Surrogate-model predictions

4H-SiC, complex formed by C-site Be and Si-site P by ML-estimated HSE06 => binding energy (positive if they attract) (Be_C(0) + P_Si(+1) → Be_C–P_Si(+1)) 1.21 eV